Machine-learning estimates, not calculations

Q: What does ML-estimated HSE06 give for N at a site normally held by Si and the Fe interstitial on neighbouring sites in diamond cubic Si in Fd-3m?
A: The binding energy (positive if they attract) (Fermi level at the conduction band's bottom) is 1.14 eV.

Q: What does ML-estimated HSE06 give for a Be interstitial beside N in place of one O atom in monoclinic HfO2?
A: The binding energy (positive if they attract) (N_O(+2) + Be_i(+2) → N_O–Be_i(+4)) is -0.81 eV.

Q: What does surrogate HSE06 give for the Br_O-F_O complex in hafnon, HfSiO4?
A: The binding energy (positive if they attract) (Br_O(+2) + F_O(+1) → Br_O–F_O(+3)) is -0.44 eV.

Task: estimate the surrogate HSE06 result for the C_Ga-V_Ga pair in β-Ga2O3.
Answer: energy released by the reaction C_Ga(+1) + v_Ga(-2) → C_Ga–v_Ga(-1) 1.77 eV